Surrogate-model predictions

With ML-predicted r²SCAN+rVV10, we obtain for PbTe(110) (Fm-3m) deposited on KCl(110) (Fm-3m) a work of separation of 0.54 J/m².
With ML-predicted r²SCAN+rVV10, we obtain for ThO2(111) (Fm-3m) deposited on Ca3SiO(110) (Pnma) a work of separation of 0.73 J/m².
Calculations on YNbO4(010) (C2/c) deposited on K2Pt(110) (Fm-3m) with ML-predicted r²SCAN+rVV10 yield a work of separation of 0.73 J/m².
With ML-predicted r²SCAN+rVV10, we obtain for CuPd(110) on an IrSi(011) substrate (remark: this method has passed no lab check, and failed one on pairs that react) a work of separation of 3.27 J/m².